Estimates, from a fitted model

# ML-estimated bandgap [eV]; ML-estimated thermal conductivity k [W/(m K)]; ML-estimated Debye temperature [K]; ML-estimated highest phonon frequency [meV]; ML-estimated point of fusion [kelvins]
Sr3.8Cu0.2Cl6O 4.22 1.1 252 48.1 1180
Ba3H4C4Cl4O4 5.57 1.3 232 360 764
Cs3Er2F9 9.83 1.3 200 59.5 1116
Er4Si3S12 (P21/c, monoclinic) 3.03 1.5 288 69.6 1482
V5.94Al0.06O11 0.49 3.3 627 92.4 1775
Cs3Bi2F9 4.78 0.57 178 57.4 911
Sm4Ti0.99Mn0.01Se4O4 0.32 1.5 274 67.4 1825
Y2Ge3O6 2.87 2.7 362 83.8 1397